## Sm$_8$Ge$_4$Sb$_{12}$Pd$_7$Rh (space group C2/c)
ML-r2SCAN meta-GGA results
G-modulus: 41 GPa

## NpHBr$_6$ (space group C2/m)
ML-HSE06 hybrid DFT results
estimated electronic band gap: 1.7 eV

## BiMnGaO$_5$ (space group Pbam), $\mathrm{V_{O}}^{0}$ defect, O-rich regime
ML-r2SCAN+U results
defect formation energy: 2.6 eV

## Cu (space group P6/mmm), dilute Hf solute
ML-r2SCAN meta-GGA results
solution energy relative to the elemental solute: 0.5 eV

## InGaP$_2$(110)–NbO interface
ML-r2SCAN meta-GGA results
γ$_{int}$: -0.3 J/m2

## Er5Si3 on AlN(000-1)
ML-r2SCAN with HSE06 band edges results
remark: this method failed a lab check; 4f levels left out
n-type barrier height: 2.4 eV

## PtFeSi (space group F$\bar{4}$3m)
ML-r2SCAN meta-GGA results
remark: without LO-TO splitting
top zone-centre optical mode: 298 cm-1

## Sr$_4$CaMn$_2$O$_6$Se$_2$ (space group P$\bar{4}$m2), Ca and Sr on each other's sites, charge: 0
ML-r2SCAN meta-GGA results
antisite pair formation energy (nearby sites): 0.2 eV

## CdS(10$\bar{1}$0)–VSi$_2$ interface
ML-r2SCAN meta-GGA results
γ$_{int}$: 1.6 J/m2

## Rb$_3$Bi$_7$O$_9$Se$_3$ (space group P6$_3$)
ML-r2SCAN meta-GGA results
high-frequency dielectric constant ε$_∞$ (r2SCAN): 4.8

## Pnma SrZrO$_3$(101)/Pnma Sr$_3$GeO(010) junction
ML-r2SCAN+rVV10 with HSE06 band edges results
VBO (SrZrO$_3$ − Sr$_3$GeO): -4.5 eV

## LaCa$_2$Ni$_9$ (space group R$\bar{3}$m)
ML-r2SCAN meta-GGA results
estimated electronic band gap: 0.0 eV

## InNb6N3 (space group P63/mmc)
ML-r2SCAN meta-GGA results
G-modulus: 96 GPa

## Si2Se3S (space group Cm), Cl on S's site
ML-DD-RSH-CAM results
remark: further charges may be stable
acceptor level (−/0) above E$_v$: 2.7 eV

## glassy Si–Se–S (52 at.% Si, 18 at.% Se and 30 at.% S)
ML-r2SCAN+rVV10 results
remark: a learned potential made the glass
formation energy per atom (E$_{form}$): -0.3 eV per atom

## AuScHfO$_5$ (space group P1)
ML-r2SCAN meta-GGA results
remark: without LO-TO splitting
top zone-centre optical mode: 733 cm-1

## Ca$_3$Y$_3$Pa$_3$Ag$_4$F$_{32}$ (space group Cm)
ML-r2SCAN meta-GGA results
estimated electronic band gap: 1.1 eV

## HgTl14S14 (space group R3)
ML-GGA-PBEsol results
bulk elastic modulus: 29 GPa

## glassy Bi-Ta-O-N (cation ratio Bi:Ta = 68:32, N/(N+O) = 0.58)
ML-r2SCAN with HSE06's shift results
remark: a learned potential made the glass; this method failed a lab check
estimated Tauc gap: 2.5 eV

## 6H-SiC(0001)–Nb$_3$Pt interface
ML-r2SCAN meta-GGA results
γ$_{int}$: 1.6 J/m2

## glassy SrScO$_x$ (Sr:Sc = 75:25)
ML-r2SCAN+rVV10 results
remark: a learned potential made the glass
formation energy per atom (E$_{form}$): -3.2 eV per atom

## RbYSiO$_4$ (space group P2$_1$/m), $\mathrm{V_{O}}$ defect, at the allowed chemical potentials that minimize its formation energy
ML-r2SCAN with HSE06 band edges results
remark: further charges may be stable
E$_{form}$ (E$_F$ at midgap): 1.0 eV

## Ca3In2Ge3O12 (space group Ia-3d)
ML-HSE06 hybrid DFT results
ΔH$_f$: -2.2 eV per atom

## glassy lead bismuth oxide (Bi/(Pb+Bi) = 0.2)
ML-r2SCAN meta-GGA results
remark: a learned potential made the glass
zero-frequency dielectric constant: 20

## (10$\bar{1}$0) TiNbSnC surface (space group P6$_3$mc)
ML-r2SCAN meta-GGA results
γ$_{surf}$: 1.6 J/m2

## C2/c Pd$_5$B$_2$(201)/I4$_1$/amd YSi$_2$(001) junction
ML-r2SCAN+rVV10 results
remark: this method failed a lab check
interface separation energy: 3.2 J/m2

## MgHg$_2$Sb$_2$ (space group P$\bar{3}$m1)
ML-r2SCAN meta-GGA results
plasma energy ħω_p: 2.7 eV

## AlGaN$_2$(000$\bar{1}$)–ScRe$_2$ interface
ML-r2SCAN with HSE06 band edges results
remark: this method failed a lab check
n-type barrier height: 0.8 eV

## (01$\bar{1}$8) Ca$_2$PbSnTe$_4$ surface (space group R$\bar{3}$m)
ML-r2SCAN meta-GGA results
IP: 4.6 eV

## In0.625Ga0.375Sb/Hg0.25Zn0.75Te on InSb(001)
ML-HSE06 with spin–orbit coupling results
remark: this method failed a lab check
VBO (In$_{0.625}$Ga$_{0.375}$Sb − Hg$_{0.25}$Zn$_{0.75}$Te): 0.3 eV

## (001) Al$_4$Ta$_2$S$_{11}$ surface (space group P$\bar{1}$), from the bulk band edges
ML-r2SCAN+rVV10 results
IP: 6.1 eV

## inverse perovskite Ce$_3$InN
ML-r2SCAN meta-GGA results
estimated electronic band gap: 0.0 eV